| Compound | Symmetry | Case | Method | Remark | Result |
|---|---|---|---|---|---|
| Mg3SeS2(01-12) slab | P-3m1 | - | ML-r²SCAN | - | ionization energy 5.33 eV |
| La(SH)2Br(010) slab | P21/m | - | ML-r2SCAN+rVV10 | - | ionization energy 6.36 eV |
| Sc4CuNi5Ag2Pt2 | I-4m2 | - | ML-r²SCAN | - | phonon-limited resistivity at 300 K 14.2 μΩ cm |
| a-Al2O3 with an AgIr overlayer, with 4.5 interfacial O atoms per nm² | - | - | ML-r²SCAN | a learned potential made the glass; this method failed a lab check | effective work function 5.49 eV |
| a-Ge-O-N (N/(N+O) = 0.17) | - | - | ML-r²SCAN | a learned potential made the glass | predicted gap with tail states 2.80 eV |
| NbAu2 on InAs(110) | - | - | ML-r²SCAN | - | interface energy 0.97 J/m² |
| Y4Th3Te12 | Cm | (010) surface | ML-r²SCAN | - | ionization energy 5.15 eV |
| CrOSe | C2/m | - | ML-DD-r2SCANH with spin-orbit coupling | - | predicted band gap 0.62 eV |
| amorphous P55W28Ni5Sr12 | - | - | ML-r²SCAN | a learned potential made the glass | formation energy -0.38 eV/atom |
| LiAsTeO6 | P312 | - | ML-HSE | - | predicted band gap 4.67 eV |
| SrIn2SnGa2 | Pmc21 | - | ML-r2SCAN+rVV10 | - | predicted band gap 0.00 eV |
| amorphous Si60Al27Zr13 oxide | - | - | ML-r2SCAN+rVV10 | a learned potential made the glass | density 2.76 g/cm³ |